* NbMoSi2Sb2 [Imm2], (010) surface: ML-RPBE RPBE adsorption energy of S -0.55 eV
* V-Co-Zn compound V₄Co₅Zn [P4/mmm], (001)-oriented surface: an ML model of the study of adsorption in HSE06+D4 (starting from r2SCAN's structures) adsorption energy of hydrogen from HSE06 with the D4 dispersion correction -0.63 eV
* Sc-Zr-Rh compound ScZrRh₂ [Fm-3m], (210)-oriented surface: an ML model of the study of adsorption in HSE06 (starting from r2SCAN's structures) oxygen adsorption energy calculated with the HSE06 hybrid functional -2.07 eV
* hafnium beryllium nitride Hf₄BeN₂ [Cmcm], (010)-oriented surface: ML-RPBE RPBE adsorption energy of N -2.51 eV
* titanium boride TiB [Pnma], (100)-oriented surface: ML-RPBE ΔE_CO* (RPBE) -2.91 eV
* strontium niobium sulfide SrNb₃S₆ [P6₃/mcm], (11-20)-oriented surface: ML-RPBE RPBE adsorption energy of S -1.04 eV
* Hf-Ag-Cd compound HfAg₂Cd [Fm-3m], (210)-oriented surface: an ML model of the study of adsorption in HSE06 (starting from r2SCAN's structures) adsorption energy E_ads of CO calculated with the HSE06 hybrid functional -2.14 eV
* Cs-Au-Cd compound Cs₆AuCd [Amm2], (021)-oriented surface: ML-RPBE RPBE adsorption energy of H -0.09 eV
* hafnium nitride Hf₁₁N₁₂ [R-3m], (0001)-oriented surface: an ML model of the study of adsorption in HSE06 (starting from r2SCAN+rVV10's structures) adsorption energy E_ads of CO calculated with the HSE06 hybrid functional -0.45 eV
* Ni-Co-Al compound Ni₃CoAl₄ [P4/mmm], (104)-oriented surface: ML-BEEF-vdW, on RPBE's structures energy of adsorption E_ad of hydrogen at the BEEF-vdW level -0.40 eV
* rubidium potassium technetium oxide Rb₂K₃TcO₆ [C2/m], (11-1)-oriented surface: an ML model of the study of adsorption in HSE06+D4 (starting from r2SCAN's structures) ΔE_ads(CO) at the HSE06-D4 level -1.22 eV
* Ca4Al6O13 [I-43m], (110) surface: an ML model of the study of adsorption in HSE06+D4 (starting from r2SCAN's structures) adsorption energy of fluorine from HSE06 with the D4 dispersion correction -0.73 eV
* Sc-Zr-Ni compound Sc₁₂ZrNi₃ [P4/mmm], (001)-oriented surface: an ML model of the study of adsorption in HSE06+D4 (starting from r2SCAN's structures) ΔE_ads(NH₃) at the HSE06-D4 level -1.28 eV
* yttrium lutetium niobium carbide YLu₂Nb₃C₄ [P6₃mc], (10-10)-oriented surface: an ML model of the study of adsorption in HSE06+D4 (starting from r2SCAN+rVV10's structures) ΔE_ads(CO) at the HSE06-D4 level -3.03 eV
* Al3Si [Pm-3m], (100) surface: an ML model of the study of adsorption in HSE06+D4 (starting from r2SCAN's structures) ΔE_ads(CO) at the HSE06-D4 level -0.80 eV
* barium yttrium oxide BaY₂O₄ [Pnma], (100)-oriented surface: an ML model of the study of adsorption in HSE06 (starting from r2SCAN's structures) fluorine adsorption energy calculated with the HSE06 hybrid functional -0.08 eV
* magnesium copper silicide Mg₂Cu₂Si [C2/c], (11-1)-oriented surface: an ML model of the study of adsorption in HSE06+D4 (starting from r2SCAN's structures) adsorption energy of nitrogen from HSE06 with the D4 dispersion correction -0.32 eV
* ZnGeAs₂ [I-42d], (110)-oriented surface: an ML model of the study of adsorption in HSE06 (starting from r2SCAN+rVV10's structures) oxygen adsorption energy calculated with the HSE06 hybrid functional 1.15 eV
* calcium titanium nitride CaTi₃N₄ [I4/mmm], (100)-oriented surface: ML-r2SCAN H adsorption energy (r2SCAN) -0.27 eV
* gadolinium titanium tantalum oxide GdTiTaO₆ [Pnc2], (010)-oriented surface: an ML model of the study of adsorption in HSE06 (starting from r2SCAN's structures) oxygen adsorption energy calculated with the HSE06 hybrid functional 3.03 eV
* sodium titanium nitride NaTi₃N₄ [R-3m], (0001)-oriented surface: ML-r2SCAN F adsorption energy (r2SCAN) -2.24 eV
* niobium tantalum boride Nb₂TaB₂ [P4/mbm], (201)-oriented surface: ML-RPBE RPBE adsorption energy of S -2.68 eV
* In2GeS [I-42d], (110) surface: an ML model of the study of adsorption in HSE06 (starting from r2SCAN's structures) carbon adsorption energy calculated with the HSE06 hybrid functional 4.06 eV
* Ca7P7Pd8Pt [P2/c], (32-1) surface: ML-BEEF-vdW, on RPBE's structures energy of adsorption E_ad of hydrogen at the BEEF-vdW level -0.28 eV
* Zr₃Cu₆GeTe₇Se₃ [C2/m], (001)-oriented surface: an ML model of the study of adsorption in HSE06+D4 (starting from r2SCAN+rVV10's structures) ΔE_ads(CO) at the HSE06-D4 level -0.77 eV
* CaPd2Ge2 [I4/mmm], (103) surface: ML-RPBE ΔE_CO* (RPBE) -0.48 eV
* K-Au-Cd compound KAu₂Cd₄ [I4/mmm], (100)-oriented surface: an ML model of the study of adsorption in HSE06 (starting from r2SCAN's structures) adsorption energy E_ads of OH calculated with the HSE06 hybrid functional -0.25 eV
* scandium hafnium palladium silicide ScHfPd₄Si₂ [Amm2], (001)-oriented surface: ML-r2SCAN H₂O adsorption energy using the regularized-restored SCAN (r²SCAN) functional -1.02 eV
* MgMo6S8 [P1], (001) surface: ML-RPBE ΔE_CO* (RPBE) -1.03 eV
* TbNiPb [Pnma], (100) surface: ML-RPBE RPBE adsorption energy of S -2.63 eV
* NaNi₃₄Zn₂₃ZrGe₅ [Cmmm], (001)-oriented surface: ML-RPBE ΔE_OH* (RPBE) -0.47 eV
* Co-Pd compound CoPd [Cmcm], (111)-oriented surface: ML-r2SCAN H₂O adsorption energy using the regularized-restored SCAN (r²SCAN) functional -0.44 eV